Estimates, from a fitted model

# ML-estimated Debye temperature Θ_D [kelvins]; ML-estimated thermal conductivity λ [W/(cm K)]; ML-estimated linear thermal expansion coefficient [×10⁻⁶ K⁻¹]
Sb2P2Au2Se6: 161, 0.0079, 15.1
TmPd0.98Ru0.02Al: 248, 0.199, 12.3
SrTlHg (#194): 145, 0.133, 25.1
Sr2Co3NiSb3P: 255, 0.124, 14.6
Mo5Sb0.39B2.61: 489, 0.214, 7.3
NaAl0.99Ga0.01Si: 376, 0.0418, 21.7
TiCoNi2Sb2: 337, 0.079, 11.5
SrCo2S2O: 303, 0.0213, 13.3
Co0.71Au0.29: 303, 0.53, 14.9
Ga2TeRh (Fm-3m): 231, 0.097, 13.9
RuAlO4: 663, 0.112, 5.6
Fe1.39Co0.61 (#229): 472, 0.99, 9.8
AgBr0.8Cl0.2: 146, 0.0061, 33.3
Sr2Au6Al3 (#167): 182, 0.211, 16.4
LaMnCo2Bi2: 215, 0.0186, 15.2
Al0.9595Mn0.0505Co0.495Cu0.495: 494, 0.127, 13.4
Hf0.46Ce0.54CuSn: 273, 0.0227, 12.9
Y3Ga4Sn4: 274, 0.209, 16.5
NbTe1.35Se0.65 (#164): 183, 0.053, 11.8
NbSiSm: 300, 0.087, 9.2
CaNdZn2O5: 428, 0.0237, 12.5
KOs2S6: 226, 0.063, 14.7
Cs3MgAgF6: 215, 0.0061, 24.4
SrCu2As1.59Sb0.41: 227, 0.126, 18.6
DyBiSeSO: 212, 0.0127, 13.5
Ta14S5 (#62): 283, 0.0277, 7.6
Mo5P0.63B2.37: 500, 0.236, 7.5
Dy2AlPd2: 228, 0.145, 13.1
CeCu3Tc4O12: 461, 0.0364, 8.5
Al7Pd (#225): 440, 0.66, 17.3
GdNi2In7: 224, 0.262, 16.1
LaCuPO: 346, 0.0285, 13.3